Output of a DFT surrogate for possibly hypothetical materials (not first-principles results):

* PdTe2/GaN(10-10) interface: ML-DFT-r2SCAN interfacial energy per unit area (γ_int) 1.5 J m⁻²
* V3Pt on GaP(001): ML-DFT-r2SCAN interfacial energy per unit area (γ_int) 0.7 J m⁻²